Machine-learning estimates, not calculations

formula  symmetry  case  functional  complex binding energy (> 0 is attractive) for Ge_Ga^+1 + Lu_Ga^0 ⇌ (Ge_Ga-Lu_Ga)^+1 [eV]
CuAu-I ordered InGaAs2  P-4m2  lutetium atom occupying a gallium lattice site complexed with a germanium atom occupying a gallium lattice site (Lu_Ga–Ge_Ga), long-range-ordered alloy  estimated HSE06  0.01